Nb4GaSi4W3 in C2/m, #12 / ML-DFT-r2SCAN / ρλ 20 ×10⁻¹⁶ Ω m²
TaMo3Mn4 in Pmmm, #47 / ML-DFT-r2SCAN / hyperbolic spectral bandwidth Δ(ħω) 0.00 eV
Y2MnO4 in Fd-3m / ML-DFT-r2SCAN / volume scaling exponent of the magnetic moment 0.1
CuNiSe in C2/m, #12 / ML-DFT-r2SCAN / real part ε_1 of the complex permittivity for 633 nm light 1